A fitted model's guesses for real and hypothetical materials (not calculations):

crystal & symmetry & case & method & remark & result \\
\hline
ordered Cd$_{0.5}$Zn$_{0.5}$S & P$\bar{4}$m2, no. 115 & In$_{Cd}$ defect & ML-HSE06 hybrid DFT & further charges may be stable & transition level above valence band (+1/0) 2.5 eV \\
Ti$_2$CO$_6$ & P2$_1$/c, no. 14 & - & ML-r2SCAN meta-GGA & - & electronic permittivity 5.2 \\
CrFeAgW & P-6m2 & - & ML-r2SCAN, quasi-harmonic to first order & - & mean linear thermal expansion at 300 K by r2SCAN 11 10⁻⁶/K \\
Na$_2$LiVF$_6$ & P2$_1$/c, no. 14 & - & ML-HSE06 hybrid DFT & - & electronic permittivity 2.1 \\